Estimates, from a fitted model

# ML-estimated hardness [GPa]
NdIr, 3.04
orthorhombic ErAuIn2 (Cmcm, No. 63), 2.54
ZnNdCuO3, 6.1
orthorhombic Fe2CuSe3 (Pnma, No. 62), 1.65
Nd0.8Ho0.2, 0.52
Ti0.34Al0.66N, 24.8
Cu11Ir2, 3.69
Sc4Mn6Si4Sn5Ru2, 5.7
Cr2SnC (P63/mmc), 2.58
Al2Si0.99Sn0.01O4F2, 12.8
Al2YTaO7, 11.4
Ba6Os2N6O, 4.34
orthorhombic ZnCu2SnSe2O2 (Pmn2_1, No. 31), 3.00
Cr7S8, 3.46
Al2.92Ge0.08Ni2, 14.0
VCoNiAu, 3.14
AgB6, 23.0
TbMn2Sb2, 2.77
Ta0.4W0.6C, 17.2
EuBCe3, 1.04
monoclinic Se13Fe (C2/m, No. 12), 0.97
Yb3Tl, 0.61
NdTiCuS3, 3.31
SiCu, 6.7
HfNbVFeCrC5, 16.4
Si0.2Au0.8SbTe, 2.49
Ni0.98Mn0.02, 1.23
Yb21Ge25, 3.17
Sc2BPd5.7Pt0.3, 5.9
cubic NdCo3Si (Pm-3m, No. 221), 6.6
orthorhombic SrCeTlSe3 (Pnma, No. 62), 1.62
TbHfCo2, 5.5